Surrogate-model predictions

Task: estimate the ML-predicted r²SCAN+rVV10 result for R-3m KHoS2(0001) on P-3m1 CaMg2Sb2(0001).
Answer: work per unit area to separate the interface into two free surfaces 0.57 J/m2

Q: What does ML-predicted r²SCAN+rVV10 give for Pm-3m HfRu(110) on Fm-3m InTe(111)?
A: The work per unit area to separate the interface into two free surfaces is 1.99 J/m2.

Task: estimate the ML-predicted r²SCAN+rVV10 result for Ti(10$\bar{1}$0) (P6$_3$/mmc)/NiGe(001) (Pnma).
Answer: work per unit area to separate the interface into two free surfaces 4.21 J/m2

Task: estimate the ML-predicted r²SCAN+rVV10 result for Be(10$\bar{1}$0) (P6$_3$/mmc)/ZnP$_2$(001) (P4$_3$2$_1$2) (remark: this method failed a lab check: work of separation).
Answer: work per unit area to separate the interface into two free surfaces 1.31 J/m2

Q: What does ML-predicted r²SCAN+rVV10 give for Fm-3m ThN(111) on R-3m Ba3V2O8(0001) (remark: this method failed a lab check: work of separation)?
A: The work per unit area to separate the interface into two free surfaces is 0.9 J/m2.

Q: What does ML-predicted r²SCAN+rVV10 give for Sn(101) (I4$_1$/amd)/Ti$_2$AlN(0001) (P6$_3$/mmc)?
A: The work per unit area to separate the interface into two free surfaces is 3.33 J/m2.

Q: What does ML-predicted r²SCAN+rVV10 give for Rb$_2$ZnCl$_4$(010) (Pnma)/ZnS(110) (F$\bar{4}$3m)?
A: The work per unit area to separate the interface into two free surfaces is 0.37 J/m2.

Task: estimate the ML-predicted r²SCAN+rVV10 result for F-43m NiMnSb(111) on P-3m1 MgO2H2(0001) (remark: this method failed a lab check: work of separation).
Answer: work per unit area to separate the interface into two free surfaces 0.7 J/m2

Q: What does ML-predicted r²SCAN+rVV10 give for Ta$_4$N$_5$(001) (I4/m)/HoTe(100) (Fm$\bar{3}$m)?
A: The work per unit area to separate the interface into two free surfaces is 1.71 J/m2.

Task: estimate the ML-predicted r²SCAN+rVV10 result for CuAu(101)/Ga$_2$O$_3$(11$\bar{2}$0) (corundum type) (remark: this method failed a lab check: a work of adhesion's change between two substrates).
Answer: reversible work per unit area to separate the interface into two free surfaces 1.34 J/m2

Task: estimate the ML-predicted r²SCAN+rVV10 result for Pm-3m ZrRu(100) on P63/mmc TaS2(0001).
Answer: work per unit area to separate the interface into two free surfaces 3.43 J/m2

Q: What does ML-predicted r²SCAN+rVV10 give for P6/mmm NbAu2(10-10) on Pm-3m ZrRu(111)?
A: The work per unit area to separate the interface into two free surfaces is 4.49 J/m2.